Estimated by a model fitted to DFT

TiSi2, Si-site Nb with an adjacent Si vacancy, C54 by surrogate r2SCAN -> migration enthalpy 1.49 eV
InP, W_In-V_In pair in charge state 0, zinc-blende by ML-estimated r2SCAN -> hopping barrier for long-range diffusion 2.13 eV
HfO2, interstitial Ni, q = +3, polar orthorhombic by ML-estimated r2SCAN -> energy barrier for diffusion (excluding formation) 2.78 eV
CdTe (F-43m), S migration by the interstitial mechanism, zinc-blende, charge +2 by surrogate r2SCAN -> diffusion barrier 0.7 eV
zinc-blende GaSb, +2 state of the Co interstitial by estimated r2SCAN -> migration barrier 0.43 eV
4H-SiC, Ta_i in the +1 charge state by ML-estimated r2SCAN -> energy barrier for diffusion (excluding formation) 2.34 eV
Si (Fd-3m), vacancy-mediated Zn diffusion, diamond-cubic, on Si's site, paired with a vacancy of Si, charge 0 by ML-predicted HSE06 -> hopping barrier for long-range diffusion 1.55 eV
SrTiO3 (I4/mcm), interstitial Ba in the +2 charge state, tetragonal by estimated r2SCAN -> migration barrier 1.61 eV
WSe2 (P63/mmc), Zr atom at an interstitial site, q = 0, bulk 2H by ML-estimated HSE06 -> activation energy for migration 1.68 eV
GaN, interstitially diffusing Br in charge state +3, wurtzite by estimated r2SCAN -> energy barrier for diffusion (excluding formation) 1.44 eV
ZnSe, mobile interstitial Sr in the +2 charge state, zinc-blende by ML-estimated r2SCAN -> migration enthalpy 1.18 eV
Y2O3, interstitial Hf atom [+4], bixbyite by ML-r2SCAN -> migration barrier 1.98 eV
TiO2 (P42/mnm), Sn interstitial in charge state +2, rutile by estimated HSE06 -> diffusion barrier 1.39 eV
quartz-type GeO2, diffusing Fe interstitials with charge +1 by surrogate r2SCAN -> migration barrier 0.25 eV
ZnS (F-43m), interstitial Hf atom in the +4 charge state, zinc-blende by ML-predicted HSE06 -> kinetic barrier to long-range diffusion 1.9 eV
fluorite-type CaF$_{2}$, vanadium interstitial migration, q=+3 by ML-predicted r²SCAN -> migration barrier 2.04 eV
HfZrO4 (Pc), mobile interstitial Mn [+3], ordered ferroelectric by ML-predicted r2SCAN -> migration barrier 2.43 eV
ZnTe (F-43m), +1 state of Cr atom at an interstitial site, zinc-blende by ML-predicted r2SCAN -> kinetic barrier to long-range diffusion 0.59 eV
HfSiO4 (I41/amd), vacancy-mediated selenium diffusion, zircon-type, on O's site, paired with a vacancy of O, charge 0 by estimated r2SCAN -> migration barrier 4.33 eV
Sc2O3 (Ia-3), N_i carrying total charge -1, bixbyite by ML-estimated HSE06 -> migration enthalpy 1.61 eV
In0.5Ga0.5As, with In and Ga in alternate (001) planes (the real alloy is mostly random), Hf_i(+2) by ML-HSE06 -> hopping barrier for long-range diffusion 1.23 eV
BAs (F-43m), Au_i with charge +1, zinc-blende by ML-r2SCAN -> activation energy for migration 1.24 eV
rock-salt TiC, K_Ti-V_Ti pair by estimated r2SCAN -> migration barrier 4.53 eV
NiSi (Pnma), Se migration by the vacancy mechanism, orthorhombic, on Si's site, paired with a vacancy of Si by ML-estimated r2SCAN -> migration energy 1.62 eV